Values estimated by a neural network (not simulated directly):

- amorphous 63ZrO2·23.5La2O3·13.6HfO2: ML-r2SCAN+rVV10 (remark: a learned potential made the glass) formation energy -3.73 eV/atom
- amorphous Ag40C11Te49: ML-r2SCAN+rVV10 (remark: a learned potential made the glass) formation energy 0.04 eV/atom